{"compound": "VRh/Si(111) interface, with Ag segregated at the interface", "method": "ML-r2SCAN with HSE06 band edges", "remark": "this method failed a lab check", "electron injection barrier [eV]": 0.56}
{"compound": "GaAl2Sb3(100) surface", "space_group": "Amm2, orthorhombic", "method": "ML-r2SCAN+rVV10", "ionization potential (IP) [eV]": 4.99}